Surrogate-model predictions

compound & theory & remark & ideal work of separation [J/m²] \\
\hline
P4/mmm FePt(001) on R-3m CuCrO2(1-102) & ML-predicted r²SCAN+rVV10 & this method failed a lab check: work of separation & 2.14 \\
Pm-3m Ti3AlN (110) on C2/m CuAl (001) & ML-predicted r²SCAN+rVV10 & - & 3.95 \\